Rough figures, taken from calculations and perturbed at random.

We consider Zn_Al, Zn_Ga or Zn_In at the In<sub>0.5</sub>Al<sub>0.5</sub>P/In<sub>0.5</sub>Ga<sub>0.5</sub>P(001) interface (0.78·10¹⁴ at./cm²), for which the approximate r2SCAN energy of segregation to the interface from within In<sub>0.5</sub>Ga<sub>0.5</sub>P is about 0.1 eV.
Using approximate HSE06, we find that the energy to move the dopant from the silicon interior to the Si<sub>0.75</sub>Ge<sub>0.25</sub> interior for an interfacial In_Ge or In_Si defect in the Si<sub>0.75</sub>Ge<sub>0.25</sub>/Si(001) heterostructure (1.69·10¹⁴ at./cm²) (remark: the alloy is an ordered stand-in) is -0.35 eV.
When P in place of As at the interface of AlAs on GaAs(001) (1.56×10¹⁴ per cm²) is treated with approximate r2SCAN, the shift in band alignment of AlAs with respect to GaAs is about 0.03 eV.
The approximate HSE06 number for the metastable ε(+2/+3) − E<sub>v</sub> of S on O's site next to interstitial N in monoclinic HfO2 (P21/c) (remark: S_O–N_i(+3) can rearrange into a lower defect; S_O–N_i can rearrange into a lower defect; a level of S_O–N_i may be missing) is 2.20 eV.
The approximate r2SCAN number for the energy barrier for three-dimensional migration of Fe hopping between interstitial positions in diamond-cubic C (Fd-3m, +1 charge state, unpaired electrons: 1) is about 1.44 eV.
This section concerns the In<sub>0.375</sub>Ga<sub>0.625</sub>As<sub>0.4375</sub>P<sub>0.5625</sub>/In<sub>0.3125</sub>Al<sub>0.3125</sub>Ga<sub>0.375</sub>As interface, strained to InP (001), whose valence-band offset (In<sub>0.375</sub>Ga<sub>0.625</sub>As<sub>0.4375</sub>P<sub>0.5625</sub> minus In<sub>0.3125</sub>Al<sub>0.3125</sub>Ga<sub>0.375</sub>As) in approximate HSE06+SOC is 0.24 eV.
For the pairing energy (positive = bound) for (Al<sub>Ga</sub>–Zn<sub>Ga</sub>)<sup>×</sup> formed from Al<sub>Ga</sub><sup>×</sup> + Zn<sub>Ga</sub><sup>×</sup> for Al on Ga's site next to Zn on Ga's site in wurtzite GaN (P63mc), the approximate HSE06 value is about 0.12 eV.
If approximate HSE06 is used for Ga hopping between interstitial positions in rhombohedral YOF (R-3m, +3 charge state) (remark: In r2SCAN a form with the displaced host atom further from the guest, or the host further rearranged, lies up to 0.4 eV below the lowest compact form; In r2SCAN the search met a form with two or more host atoms on other elements' sites, 2.1 eV under the path's top), the resulting (0 0 1) in-plane migration barrier is about 1.92 eV.
The conduction-band offset (PtTeSe minus InSe) that approximate r2SCAN+rVV10 with HSE06 band edges assigns to PtTeSe on InSe is about -0.2 eV.
Entry for ruthenium containing dissolved selenium at 550 kelvin: approximate r2SCAN Gibbs free energy of grain boundary segregation = about -1.2 eV.
